According to ML-r2SCAN+rVV10, BiOI monolayer/As(011̄2) has an unrelaxed separation energy per unit area of 0.3 J m⁻².
According to ML-r²SCAN, an ErSi contact to InAlP₂(110) has an interfacial energy of -0.3 J m⁻².